ML-r²SCAN+rVV10 predicts that monolayer GaS on Ta(110) has a work of adhesion W_adh for rigid separation of 4.96 J m⁻².
ML-r²SCAN predicts that Ag2MgSnSe4 (space group #111) has a high-frequency dielectric constant of 7.80.
ML-r²SCAN+rVV10 with HSE06 band edges predicts that F on S's site in WMoSe2S2 (space group P-6m2) (in the growth that favours it most) (remark: further charges may be stable) has a formation energy with the Fermi level at midgap of 1.71 eV.
ML-r²SCAN+U gives Sr3CaPu4Cl24 (space group R-3) a m_e* of 30 m_0.
ML-HSE06 + spin-orbit coupling predicts that GaP0.3125As0.6875/GaSb0.875As0.125, pseudomorphic on In0.85Ga0.15As(110) (remark: this method failed a lab check) has a conduction band offset E_c(GaAs0.125Sb0.875) − E_c(GaAs0.6875P0.3125) of 0.70 eV.
ML-r²SCAN predicts that melt-quenched amorphous (SrO)0.936(Al2O3)0.064 (remark: a learned potential made the glass) has a static relative permittivity ε_r of 13.3.
ML-r²SCAN+U predicts that a single W ↔ Zn site swap in Zn2TiWO6 (space group #146) (charge: 0) has a site-exchange energy for two neighboring atoms of 0.97 eV.
ML-r²SCAN predicts that Ni4As3SeS4 (space group R3) has an E_f of -0.35 eV per atom.
ML-r²SCAN gives La2IrZn4Ga3 (space group P-4m2) an estimated bandgap energy of 0.00 eV.
ML-r²SCAN gives VRh3 in contact with Ga2AsSb(001) an interface energy per unit area of 0.36 J m⁻².
ML-r²SCAN with HSE06 band edges gives La-site vanadium in scheelite lanthanum orthoniobate (remark: further charges may be stable) an E(0/+) - E_VBM of 2.73 eV.
ML-r²SCAN gives the (0001) surface of Na6CoPb2 (space group R-3m) a surface energy per unit area of 0.25 J m⁻².
ML-r²SCAN+rVV10 gives two-layer GeI2 (remark: this method failed a lab check) a work of separation W_sep of 0.202 J m⁻².
ML-r²SCAN predicts that BaNaNb6Au6 (space group P3m1) has a ρ(300 K) of 48 μΩ·cm.
ML-r²SCAN gives NbC on InAlAs2(001) an interface energy per unit area of 0.92 J m⁻².
ML-r²SCAN gives amorphous Mo72B28 at 2.414 g/cm³ (remark: a learned potential made the glass) a static relative permittivity ε_r of 16.8.
ML-r²SCAN+rVV10 predicts that amorphous Zr56Ni23Al15Si6 oxynitride with 45% N (remark: a learned potential made the glass) has a material density of 5.18 g/cm^3.
ML-r²SCAN+D3 predicts that amorphous As36Sb22Te42 (remark: a learned potential made the glass) has an energy of formation per atom of 0.08 eV per atom.
ML-r²SCAN gives the (010) surface of CaSi2O5 (space group #66) a VBM depth below vacuum of 6.26 eV.
ML-r²SCAN on a learned potential's paths gives Sr diffusing interstitially in SrThPd3O9 (space group #165) (ion charge: 2, path: the easiest) a migration barrier E_m of 1.18 eV.
ML-r²SCAN+rVV10 with HSE06 band edges predicts that a RbNdSe2(10-14)/zinc oxide (0001)B heterostructure, lattice match 2 (remark: 4f levels left out) has a valence band offset E_v(RbNdSe2) − E_v(ZnO) of 1.13 eV.
ML-r²SCAN predicts that a CaIn/a-HfO2 stack, with 2 O/nm² at the interface (remark: a learned potential made the glass; this method failed a lab check) has an EWF of 3.46 eV.
ML-r²SCAN+U predicts that a single Rb ↔ Fe site swap in rubidium ferrite (space group #138) (charge: 0) has a site-exchange energy for two neighboring atoms of 4.53 eV.
ML-r²SCAN+rVV10 predicts that C13H17NO4 (space group #2) has a shear modulus of elasticity of 5.9 GPa.
ML-r²SCAN predicts that CaScGe (space group #139) (remark: without LO-TO splitting) has a highest-frequency Γ mode without LO–TO splitting of 258 cm^-1.
ML-r²SCAN with HSE06 band edges predicts that a V_{O} center in Li4SnO4 (space group #63) (remark: further charges may be stable) has an E(0/+) - E_VBM of 2.25 eV.
ML-PBEsol predicts that Nd2IrAg (space group #225) has a ρ(300 K) of 23.1 μΩ·cm.
ML-r²SCAN+rVV10 predicts that the rhodium(111)/carbon(111) (diamond type) interface (remark: this method failed a lab check) has a W_sep of 2.62 J m⁻².
ML-r²SCAN+U gives ZnFeSi4O10 (space group #130) (calculated at 300 K) a monoisotopic lattice thermal conductivity of 2.12 W/(m·K).
ML-r²SCAN+rVV10 with HSE06 band edges gives a zirconium germanate (103)/magnesium iodide (0001) heterostructure a valence band offset E_v(ZrGeO4) − E_v(MgI2) of -1.75 eV.
ML-r²SCAN predicts that Ta3Sb5 (space group #229) has a shear modulus of elasticity of 51 GPa.
ML-r²SCAN+rVV10 predicts that amorphous La37Hf35Ti22Al6 oxide (remark: a learned potential made the glass) has a ΔE_form of -3.66 eV per atom.